Surrogate-model predictions

compound	method	remark	interfacial work of separation [J m-2]
MgAu(110)/OsP2(010)	ML-predicted r²SCAN+rVV10	this method failed a lab check: work of separation	1.8